Estimates, from a fitted model

Columns: ML-estimated E_g [electron volts]; ML-estimated dielectric constant ε_∞; ML-estimated static permittivity; ML-estimated volume per atom [Å³]; ML-estimated modulus of compression [gigapascals]
As₂O₀.₃S₄.₇ | 2.4 5.9 8.9 24.6 11.2
RbSmGeS₄ | 3.1 4.8 10.9 26.6 25.8
AlAs₀.₈₆P₀.₁₄ | 2.1 8.0 10.1 22.3 76
Cd0.25Ca0.75O | 4.3 3.8 13.0 13.59 121
tetragonal TlS₀.₀₄Te₀.₉₆ (I4/mcm, tetragonal) | 0.38 16 36.0 32.5 22.8
LaCaO3 | 4.7 3.9 23.8 15.31 106
Na₁.₆Li₀.₄BeO₂ | 5.2 2.5 8.6 10.86 68
Sr₃AsO₄Cl | 4.3 3.2 9.7 18.33 56
CsB₃S₅ | 3.5 4.0 6.7 22.8 17.5
HgIn₁.₈₄Al₀.₁₆Te₄ | 1.1 10 14.4 33.9 28.6
Mo₀.₉₄Sb₀.₀₆S₂ | 1.8 12 13.1 18.04 54
BeGe₀.₂C₀.₈N₂ | 4.8 3.5 6.9 10.53 97
Nd₃WO₆F₃ | 3.8 3.8 18.8 13.45 126
GdB(PO4)2 | 7.5 2.8 7.5 11.56 97
Li₆Lu₂HgSe₃S₄ | 2.6 5.3 12.8 19.74 48.3
AlAs₀.₉₃N₀.₀₇ | 1.9 8 10.9 21.6 79
RbEuSe₂ | 1.5 5.7 9.8 31.1 36.5
Zn₀.₂Cd₂.₈P₂ | 0.78 13 20.2 22.9 65
GdSc₂.₈₈Lu₀.₁₂O₆ | 5.7 4.2 19.1 12.40 174
Ga₁.₈₇Cu₀.₁₃Se₂.₈₅ | 1.9 6.7 10.7 24.4 44.5
GaSb₄Se₈ | 1.1 13 59 27.1 33.9
LiLa0.25Ce0.75C2O6 | 3.9 2.9 9.0 11.21 79
KLaC₀.₉₉F₀.₀₁O₄ | 6.3 3.1 12.6 14.68 67
RhFe(SbO₃)₂ | 1.4 5.7 15.2 13.23 91